# Estimates from a network trained on simulations

ML-r2SCAN meta-GGA predicts that Ag3Ni2In3 (P-1) has a solar absorptivity of the opaque material of 33 %.
ML-r2SCAN meta-GGA gives Sr2Ca6Mg12AlIn3 (R3m) a ΔH_f (incl. SOC) of -0.2 eV per atom.
ML-r2SCAN meta-GGA predicts that hexagonal Bi3Sn2Nb20S40 (P63/mmc, hexagonal) has a ρ_0λ along the best axis of 42 ×10⁻¹⁶ Ω m².
ML-r2SCAN meta-GGA gives orthorhombic NaHgC2N2Cl (Cmcm, orthorhombic) an E_g (r2SCAN, no SOC) of 3.4 eV.
ML-HSE06 hybrid DFT predicts that trigonal HgCuO2 (P3m1, trigonal) has an optical birefringence of 0.33.
ML-r2SCAN+U and HSE06 predicts that triclinic Ni2ZnTeO6 (P1, triclinic) has a highest polar LO phonon frequency of 737 1/cm.
ML-r2SCAN meta-GGA predicts that monoclinic Cu9Al18LiSr3 (P2/m, monoclinic) (remark: probably metallic, and in good metals electrons carry most of the heat) has a theoretical minimum κ_L of 1.1 W/(m·K).
ML-r2SCAN+rVV10 predicts that ScInGe2P4Se15 (P212121) (at 300 K) has a phonon thermal conductivity (κ_ph) of 0.5 W/(m·K).
ML-r2SCAN+rVV10 predicts that triclinic InTlTe2Se6 (P-1, triclinic) has a universal anisotropy index (5G_V/G_R + K_V/K_R − 6) of 2.5.
ML-r2SCAN+rVV10 shifted to the HSE06 gap predicts that orthorhombic MgCa2Sb2 (Ibam, orthorhombic) has a theoretical maximum power conversion efficiency of a 0.5 μm thick solar cell from direct absorption of 17 %.
ML-r2SCAN+U predicts that orthorhombic Sn2MoO6 (Fdd2, orthorhombic) has an energy gain of the FM state over the most stable alternative spin configuration of -2 meV per magnetic atom.
ML-r2SCAN+U predicts that triclinic BaCoSe2O8 (P-1, triclinic) has a phonon contribution to the Helmholtz free energy (T = 100 K) of 67 meV/atom.
ML-r2SCAN shifted to the HSE06 gap gives tetragonal Al4SrSb2O12 (I4/m, tetragonal) an ordinary refractive index at 589 nm of 1.8.
ML-r2SCAN meta-GGA predicts that hexagonal HgPtCr (P63/mmc, hexagonal) has a R at λ = 650 nm of 58 %.
ML-r2SCAN + SOC gives BaAgYSe3 (Cmcm) a spin splitting of the valence band of 0.0 meV.
ML-r2SCAN meta-GGA predicts that Al2V2AgIr2Pd5 (P4/mmm) has a minimum Drude plasma frequency over polarization directions of 2.4 eV.